Properties predicted by machine learning for real and hypothetical materials (not calculations):

Crystal	Space group	Functional	Result
brianite (Na2CaMg(PO4)2)	-	ML-r2SCAN	c-axis hole effective mass 7.8 m0
Nb14MoGa	P4/mmm	ML-r2SCAN	total DOS at the Fermi energy calculated with SOC 1.11 per eV per atom